Estimated by a model fitted to DFT

Crystal	Theory	Remark	Work of interfacial separation [J/m^2]
Fm-3m Al(110) deposited on Fm-3m HgF2(110)	surrogate r2SCAN+rVV10	this method failed a lab check: work of separation	3.58
I4/mmm TiGa3(001) on Pnma Ba3GeO(010)	surrogate r2SCAN+rVV10	this method failed a lab check: work of separation	1.16
Cmmm Nb5B6(010) deposited on I41/amd LuVO4(110)	surrogate r2SCAN+rVV10	this method failed a lab check: work of separation	2.24
Fd-3m Bi2Ir2O7(100) on Fm-3m KCl(100)	surrogate r2SCAN+rVV10	this method failed a lab check: work of separation	0.32
Fm-3m BaO(100) deposited on Cmc21 Rb2Se3(010)	surrogate r2SCAN+rVV10	-	0.36
Pm-3m TiRu(100) on Pnnm RuAs2(010)	surrogate r2SCAN+rVV10	this method failed a lab check: work of separation	3.36
Pm-3m MgPd(110) deposited on Fm-3m ErSb(100)	surrogate r2SCAN+rVV10	-	1.57
I41md TaAs(103) on Fm-3m Ir2P(111)	surrogate r2SCAN+rVV10	-	2.7
P-6m2 WC(11-20) deposited on Pm-3m LuMg(110)	surrogate r2SCAN+rVV10	-	4.09
Pm-3m Sc3InN(100) deposited on Fm-3m ScSb(100)	surrogate r2SCAN+rVV10	-	1.63
P4/nmm TaMoN(001) deposited on Pm-3m YAg(111)	surrogate r2SCAN+rVV10	-	1.73
R-3c IrF3(10-14) deposited on R-3c AlF3(10-14)	surrogate r2SCAN+rVV10	-	2.88
Fm-3m ThN(111) on I4/mcm TiSb2(110)	surrogate r2SCAN+rVV10	-	2.41
P4/mmm FePt(100) deposited on R-3c LaAlO3(11-20)	surrogate r2SCAN+rVV10	this method failed a lab check: work of separation	1.77
Fm-3m Ac(100) on P4/nmm LaSF(001)	surrogate r2SCAN+rVV10	this method failed a lab check: work of separation	1.28
Pm-3m TlCl(100) deposited on Fm-3m CaO(100)	surrogate r2SCAN+rVV10	-	0.28
Fm-3m ThP(100) deposited on Pm-3m RuAl(110)	surrogate r2SCAN+rVV10	-	2.89
Fm-3m ErSb(100) deposited on P-4m2 CdZnTe2(112) [zincblende (110)]	surrogate r2SCAN+rVV10	this method failed a lab check: work of separation	0.51
R-3m RbErS2(10-14) deposited on F-43m GaAs(110)	surrogate r2SCAN+rVV10	-	0.52
Fm-3m Co2FeAl(111) deposited on P-3m1 Nd2O2S(0001)	surrogate r2SCAN+rVV10	this method failed a lab check: work of separation	2.27
I4/mmm ZrH2(101) deposited on Pnma SrCaGe(100)	surrogate r2SCAN+rVV10	this method failed a lab check: work of separation	0.74
Pm-3m HoMg(110) deposited on Pnma CoB(210)	surrogate r2SCAN+rVV10	-	3.33
P42/mnm Ti2N(210) on Fm-3m Yb(110)	surrogate r2SCAN+rVV10	-	1.7
Pm-3m PrMg(100) on P-3m1 Co2AlSi2(01-11)	surrogate r2SCAN+rVV10	-	2.86
Pm-3n Mo3Si(100) deposited on P63mc CdS(10-10)	surrogate r2SCAN+rVV10	this method failed a lab check: work of separation	1.9
R-3m Bi2Te3(0001) deposited on I41/a CaWO4(001)	surrogate r2SCAN+rVV10	-	0.25
Fm-3m ScSe(100) on P-6m2 MoP(0001)	surrogate r2SCAN+rVV10	-	2.59
P63/mmc Re(10-10) deposited on P-421c Pd4S(100)	surrogate r2SCAN+rVV10	-	4.27
Pm-3m Cu3Au(111) deposited on Fm-3m Li2Te(110)	surrogate r2SCAN+rVV10	this method failed a lab check: work of separation	0.97
P4/mbm V3B2(100) deposited on Pm-3m TbMg(110)	surrogate r2SCAN+rVV10	-	2.99
P63/mmc Zr(10-10) on P63/mmc Os(0001)	surrogate r2SCAN+rVV10	-	5.05
Im-3m W(110) deposited on P21/c Sr2B2O5(001)	surrogate r2SCAN+rVV10	this method failed a lab check: work of separation	1.21